# Neural-network predictions for known or invented materials

| Crystal | Symmetry | Case | Functional | Remark | Result |
|---|---|---|---|---|---|
| MnAlBiO5 | Pnnm, No. 58 | - | ML-r²SCAN+U | - | heat of formation -2.19 eV/atom |
| SrGeO2(0 1 1) surface | Pmmn, No. 59 | - | an ML model of the study of adsorption in HSE06+D4 (starting from r²SCAN's structures) | - | CO adsorption energy (HSE06+D4) -0.39 eV |
| MgAg5Sb | P4/mmm, No. 123 | neutral point defect v_Sb, at the Sb-rich extreme | ML-DFT (r2SCAN) | - | defect formation energy 1.27 eV |
| BaS | Fm-3m, No. 225 | point defect v_Ba, growth conditions giving the lowest defect formation energy | ML-r²SCAN+rVV10 with HSE06 band edges | further charges may be stable | formation energy with the Fermi level at midgap 1.74 eV |
| Ir3Ga2B | Pmm2, No. 25 | - | ML-DFT (r2SCAN) | - | bulk modulus B_0 241 GPa |
| La3Ac5O12(0 0 1) surface | Pm, No. 6 | - | ML-DFT (r2SCAN) | - | surface energy per unit area 0.80 J m⁻² |
| Ni11Sn2Pt14Rh2 | P42/mnm, No. 136 | - | ML-DFT (r2SCAN) | - | heat of formation -0.16 eV/atom |
| K3Er2RhS6 | C2/m | temperature: 300 | ML-DFT (r2SCAN) | - | mean κ_lat at room temperature with no phonon–isotope scattering (r2SCAN phonon BTE) 3.2 W/(m K) |